Machine-learning estimates, not calculations

* Pm-3m TlCl(110) on P-4m2 Si3Ge(112) [diamond structure (110)]: estimated r2SCAN+rVV10 interface separation energy 0.8 J m⁻²
* NaCl-type TbAs(100) with a monoclinic Ni5Ge3(100) overlayer: estimated r2SCAN+rVV10 interface separation energy 2.1 J m⁻²
* monoclinic CuAl(001) with a pyrite-type PdSb2(100) overlayer: estimated r2SCAN+rVV10 interface separation energy 1.7 J m⁻²
* tetragonal Ta4N5(100) with an α-Ta(110) overlayer: estimated r2SCAN+rVV10 interface separation energy 4 J m⁻²
* La(001) on BN(110) (zinc blende structure): estimated r2SCAN+rVV10 (remark: this method failed its lab check) work of interfacial separation per unit area 1.7 J m⁻²
* P4/mmm SrNb4O6(001) on I4/mcm Zr2Si(001): estimated r2SCAN+rVV10 interface separation energy 2.6 J m⁻²
* PuBr3-type DyCl3(010) with a hexagonal BN(0001) overlayer: estimated r2SCAN+rVV10 interface separation energy 0.2 J m⁻²
* Im-3m Na(100) on C2/m Ni3Sn4(100): estimated r2SCAN+rVV10 interface separation energy 1.4 J m⁻²
* orthorhombic ZnCl2(010) with a tetragonal MoB(001) overlayer: estimated r2SCAN+rVV10 (remark: this method failed a lab check: work of separation) interface separation energy 0.9 J m⁻²
* tetragonal Ba2ZnN2(001) with a TiAl3-type NbGa3(001) overlayer: estimated r2SCAN+rVV10 (remark: this method failed a lab check: work of separation) interface separation energy 1 J m⁻²
* P42/n Ag4SiO4(110) on R-3m SrCN2(11-20): estimated r2SCAN+rVV10 interface separation energy 1.2 J m⁻²
* orthorhombic AlO2H(100) with a cubic PbF2(110) overlayer: estimated r2SCAN+rVV10 interface separation energy 0.5 J m⁻²
* rhombohedral Ga2O3(0001) with a rhombohedral InF3(0001) overlayer: estimated r2SCAN+rVV10 interface separation energy 1.4 J m⁻²
* orthorhombic Mo2C(101) with a tetragonal NbAs(101) overlayer: estimated r2SCAN+rVV10 interface separation energy 3.9 J m⁻²
* tetragonal CoPt(101) with a monoclinic TaSb2(001) overlayer: estimated r2SCAN+rVV10 interface separation energy 3.6 J m⁻²
* orthorhombic Mo2C(101) with an orthorhombic WTe2(001) overlayer: estimated r2SCAN+rVV10 interface separation energy 1.7 J m⁻²
* orthorhombic CoGe2(201) with a FeB-type ZrGe(110) overlayer: estimated r2SCAN+rVV10 interface separation energy 2.3 J m⁻²
* trigonal CaCd2P2(10-11) with an orthorhombic Sb2Se3(101) overlayer: estimated r2SCAN+rVV10 interface separation energy 0.5 J m⁻²
* monoclinic Nb6C5(11-1) with a cubic NbN(100) overlayer: estimated r2SCAN+rVV10 interface separation energy 2.9 J m⁻²
* Pm-3m TiIr3(111) on Pm-3m YbPd(111): estimated r2SCAN+rVV10 interface separation energy 3.2 J m⁻²
* TaN(11-20) [P-6m2] with a L12 ThRh3(111) overlayer: estimated r2SCAN+rVV10 interface separation energy 4.4 J m⁻²
* hexagonal Cr2AlC(0001) with a hexagonal TaB2(0001) overlayer: estimated r2SCAN+rVV10 interface separation energy 6 J m⁻²
* orthorhombic YAlO3(001) with a C-type Ho2O3(110) overlayer: estimated r2SCAN+rVV10 interface separation energy 2 J m⁻²
* Im-3m Ta(110) on P42/mnm MgF2(101): estimated r2SCAN+rVV10 (remark: this method failed a lab check: work of separation) interface separation energy 1 J m⁻²